Surrogate-model predictions

1. zinc-blende indium phosphide, Nb_i migration, q = +1: estimated HSE06 migration barrier 1.26 eV